Q: What does ML-DFT (r2SCAN) give for PbTe₂ [P3̄m1]?
A: The R_min at the reflectivity dip is 53.0 %.

Q: What does ML-DFT (r2SCAN) give for PdTi₄Zn₃ [Pmma]?
A: The R_min at the reflectivity dip is 46.6 %.

Q: What does ML-DFT (r2SCAN) give for Sr2Ti4Ga2SiP2Pb4 [Cmm2]?
A: The R_min at the reflectivity dip is 46.4 %.

Task: estimate the ML-DFT (r2SCAN) result for La2Au4Zn3Sn [P-4m2].
Answer: R_min at the reflectivity dip 51.8 %

Task: estimate the ML-DFT (r2SCAN) result for Ir₃MnRu₅V₉ [Pmmn].
Answer: R_min at the reflectivity dip 60.1 %

Q: What does ML-r2SCAN+rVV10 give for CaNa₈Te₆ [P4mm]?
A: The R_min at the reflectivity dip is 8.4 %.

Q: What does ML-DFT (r2SCAN) give for Nd₃Tl [Pm3̄m]?
A: The R_min at the reflectivity dip is 43.6 %.

Q: What does ML-DFT (r2SCAN) give for Mg2Ni3Al2 [R-3m]?
A: The R_min at the reflectivity dip is 37.5 %.

Task: estimate the ML-DFT (r2SCAN) result for V3Co9Si4 [Pm-3m].
Answer: R_min at the reflectivity dip 49.4 %

Q: What does ML-DFT (r2SCAN) give for IrSn₂Th [Cmcm]?
A: The R_min at the reflectivity dip is 44.7 %.

Q: What does ML-DFT (r2SCAN) give for Al₂HfSi₆Zr₃ [I4/mmm]?
A: The R_min at the reflectivity dip is 48.4 %.

Q: What does ML-DFT (r2SCAN) give for Fe₄TeTi₅ [P4/mmm]?
A: The R_min at the reflectivity dip is 47.9 %.

Q: What does ML-DFT (r2SCAN) give for Al₄Sc₃Se [P4/mmm]?
A: The R_min at the reflectivity dip is 47.0 %.

Task: estimate the ML-DFT (r2SCAN) result for La₆Rh₃Sn₅Y₅ [R3̄m].
Answer: R_min at the reflectivity dip 44.2 %

Task: estimate the ML-DFT (r2SCAN) result for Au₃CeIn₇ [R3̄c].
Answer: R_min at the reflectivity dip 63.0 %

Task: estimate the ML-DFT (r2SCAN) result for Ag₂IrO₄ [C2/m].
Answer: R_min at the reflectivity dip 20.9 %

Q: What does ML-DFT (r2SCAN) give for CaSi₂Zr [Pmc2₁]?
A: The R_min at the reflectivity dip is 41.0 %.

Q: What does ML-DFT (r2SCAN) give for Au₄GaLa₂Zn₃ [P4̄m2]?
A: The R_min at the reflectivity dip is 54.0 %.

Task: estimate the ML-DFT (r2SCAN) result for MgRh₂Sc [P4/mmm].
Answer: R_min at the reflectivity dip 37.2 %

Task: estimate the ML-DFT (r2SCAN) result for AgInLa₂ [Fm3̄m].
Answer: R_min at the reflectivity dip 50.6 %

Q: What does ML-DFT (r2SCAN) give for Ca₇Ga₃Hf₁₂N₁₅ [C2/m]?
A: The R_min at the reflectivity dip is 32.0 %.

Q: What does ML-DFT (r2SCAN) give for Ru₂TaTi [Fm3̄m]?
A: The R_min at the reflectivity dip is 48.1 %.

Q: What does ML-DFT (r2SCAN) give for Ca₂CoCu [P4/mmm]?
A: The R_min at the reflectivity dip is 53.5 %.

Task: estimate the ML-DFT (r2SCAN) result for Al₉Ni₃Sc [R32].
Answer: R_min at the reflectivity dip 48.7 %